Estimates, from a fitted model

For each compound: ML-estimated electron affinity [eV]; ML-estimated incompressibility [GPa]
Li2BaSiSe4 = 3.3 38
MnZn2CdTe4 = 3.9 43
Cr0.01La2.99Ag0.82SnS7 = 3.4 58
Ag3Bi2RbTe5 = 4.0 31
SH6NPdBr3 = 4.5 15
CH6NTiI3 (Pm-3m, no. 221) = 4.1 13
Te0.89Se0.11 = 4.7 20
SnAg2EuS4 (P31, no. 144) = 4.5 44
Cl2H4C3SN4 = 2.9 11
Cu0.65Ag0.35In5S8 = 4.8 66
Pb2SnCa2Se5 = 3.4 49
Bi2Ga2Ta2O11 = 3.6 140
SeO = 4.1 19
CaTe0.99Se0.01 = 2.9 41
Cs2AgBi0.18Sb0.82Br6 = 3.8 23
GeH6CBr3N = 3.3 11
YRbTeS = 2.2 37
SnCuO2 = 3.6 70
In1.8765As0.2085Te3 = 4.5 27
Zn0.4Mg0.6O = 2.0 160
Pt3Ca3Cs2Se4S3 = 2.7 38
SnMn2Ba3S7 = 2.7 45
Ag2CaSiSe4 = 4.1 45
BaSiAg2Se4 = 3.8 42
AgScGeTe4 = 4.7 31
Ca1.18P0.82N2 = 1.2 130
GaSb0.42P0.58 = 3.9 76
CH6NSnO3 = 2.5 17
PdSe0.3S1.7 = 4.6 40
AgK3C4N4O4 = 1.7 18
C0.9Si0.1 = 2.2 360
Ba0.97Sr0.03Te = 2.5 33